These calculated values have been blurred a little, so none is exact.

According to approximate HSE06, the association energy (positive means attraction) for neutral pair from neutral constituents for a F–Mn defect pair (F_i–Mn_Ga) in wurtzite gallium mononitride (P63mc, hexagonal) (remark: Mn_Ga–F_i can rearrange into a lower defect; F_i can rearrange into a lower defect) equals about 1.9 eV.
Evaluating the association energy (positive means attraction) for (Ta_Hf–H_i)•• from Ta_Hf• + H_i• for a H–Ta defect pair (H_i–Ta_Hf) in m-hafnium dioxide with approximate PBE0 gives -0.37 eV.
Evaluating the association energy (positive means attraction) for (Hf_Si–Si_N)• from Hf_Si× + Si_N• for a Si–Hf defect pair (Si_N–Hf_Si) in β-trisilicon tetranitride with approximate r²SCAN gives about -0.2 eV.
As for Au migration by the vacancy mechanism in Cu (Fm-3m, fcc, on Cu's site, paired with a vacancy of Cu), the Eb(sol–vac) (attraction positive) with approximate r²SCAN comes out at about 0.19 eV.
For a system consisting of hexagonal ZnO (10-10)/6H SiC (0001)B, the approximate r²SCAN+rVV10 work of separation per unit area is 3.3 J/m^2.
If you need the migration energy for two-dimensional diffusion in the (0 0 1) plane for diffusion of Se-site Cl via Se vacancies in bulk 2H-tungsten(IV) selenide (charge state +1), approximate HSE06 gives about 3.45 eV.
